crystal; symmetry; system; functional; IP [eV]
(010)-oriented Na2MgSiS4 surface; Pca21; from the bulk band edges; ML-hybrid DFT (HSE06); 5.83
(010)-oriented Mg2GaPN4 surface; Pmn21; from the bulk band edges; ML-hybrid DFT (HSE06); 4.93